Neural-network predictions (not simulated directly).

We ran ML-r²SCAN+rVV10 on amorphous Al54Nb46 oxide (remark: a learned potential made the glass) and found that its ρ is 3.99 g/cm³.
When amorphous Hf77La16Al7 oxide is calculated with ML-r²SCAN+rVV10 (remark: a learned potential made the glass), the ρ is 8.57 g/cm³.
We ran ML-r²SCAN+rVV10 on amorphous Te-S (21 at.% S, balance Te) (remark: a learned potential made the glass) and found that its ρ is 5.23 g/cm³.
When amorphous Ti55Sn25Mg20 oxide is calculated with ML-r²SCAN+rVV10 (remark: a learned potential made the glass), the ρ is 4.58 g/cm³.